Surrogate-model predictions

estimated r2SCAN+rVV10 predicts that WB(112) deposited on KCl(100) (remark: this method failed a lab check: work of separation) has a work of separation of 0.6 J/m².
estimated r2SCAN+rVV10 predicts that orthorhombic perovskite-structured CaTiO3(001) covered by Y(0001) (remark: this method failed a lab check: a work of adhesion's change between two substrates) has a work of separation of 2.24 J/m².
estimated r2SCAN+rVV10 predicts that Zr3Te(110) deposited on LaMg(110) has a work of separation of 2.41 J/m².
estimated r2SCAN+rVV10 gives Pm-3m TbZn(100) on I41/a CaWO4(001) (remark: this method failed a lab check: work of separation) a work of separation of 2.36 J/m².